Compound	Space group	System	Method	DFT (RPBE) adsorption energy for N* [eV]
MgZn<sub>2</sub>Sb<sub>2</sub>As<sub>4</sub>	C2/m	(001) surface	ML-RPBE	1.33